At the ML-r2SCAN level, AcCuOSe in P4/nmm shows a hole effective mass in the ab plane of 0.61 m_0. At the ML-r2SCAN+rVV10 level, FrP in P-62m shows a hole effective mass in the ab plane of 1.84 m_0. At the ML-r2SCAN level, tetragonal Sc2Cu2O2SeS in P4mm shows a hole effective mass in the ab plane of 0.63 m_0. According to ML-r2SCAN, rhombohedral Ca2BiYO6 in R-3 has a hole effective mass in the ab plane of 2.86 m_0. At the ML-r2SCAN+U level, YCrWO6 in P-31c shows a hole effective mass in the ab plane of 6.7 m_0. According to ML-r2SCAN, rhombohedral In6TeO12 in R-3 has a hole effective mass in the ab plane of 5.9 m_0. At the ML-r2SCAN+rVV10 level, tetragonal Ba5OSe4 in I4 shows a hole effective mass in the ab plane of 1.43 m_0. According to ML-r2SCAN+rVV10, rhombohedral CdPuCl6 in R-3 has a hole effective mass in the ab plane of 4.8 m_0.